Machine-learning estimates (not first-principles results)

| Formula | Space group | Functional | Electron band mass [mₑ] |
|---|---|---|---|
| monoclinic RbMgSbI6 | C2, No. 5 | ML-r2SCAN+U+rVV10 | 1.4 |
| C13H17FO2 | C2 | ML-r2SCAN+rVV10 | 7 |
| rhombohedral zirconium tin oxide (Zr3SnO8) | R-3c, No. 167 | ML-r2SCAN+rVV10 | 1.3 |
| rhombohedral lead bismuth zinc oxide (PbBi2ZnO6) | R3, No. 146 | ML-r²SCAN | 1.4 |
| monoclinic rubidium lanthanum actinium oxide (Rb2LaAcO4) | P2/m, No. 10 | ML-r²SCAN | 0.6 |
| orthorhombic calcium ytterbium indium sulfide (CaYbInS4) | Pnma, No. 62 | ML-r2SCAN+rVV10 | 16 |
| hexagonal Pa3Br5Cl10 | P6_3/m, No. 176 | ML-r2SCAN+rVV10 | 33 |
| CaPd(AsO4)2 | C2/m | ML-r²SCAN | 2.0 |
| trigonal iron indium fluoride (Fe2InF9) | P-3m1, No. 164 | ML-r2SCAN+U | 25 |
| BiOCl | P4/nmm | ML-r2SCAN+rVV10 | 0.4 |
| In2CrF8 | C2/m | ML-r2SCAN+U | 0.5 |
| orthorhombic TlFeB2O6 | Pna2_1, No. 33 | ML-r²SCAN | 1.2 |
| tetragonal mercury beryllium sulfide (Hg4BeS5) | I-4, No. 82 | ML-r2SCAN, over all directions | 0.09 |
| trigonal Cs4Ce2Np2Se7S7 | P3m1, No. 156 | ML-r²SCAN | 19 |
| rhombohedral copper iron oxide (Cu20Fe2O13) | R-3m, No. 166 | ML-r2SCAN+U | 3 |
| monoclinic NaICl4 | C2/c, No. 15 | ML-r2SCAN+rVV10 | 2.6 |